A fitted model's guesses for materials that may not exist:

YRhFe₁₀ [P4/nmm] | ML-r²SCAN | volume: 13.6 Å³ per atom
SrZnF4 [Cmcm], (010) surface, from the bulk band edges | ML-HSE06 | electron affinity: 2.27 eV
Hf₂Th₃Zr₆Ir₉ [P4̄m2] | ML-r²SCAN | interband ε2 (0.75 eV): 40.8
TaCuP₆ [C2/m] | ML-r²SCAN | reflectance (550 nm): 45.8 %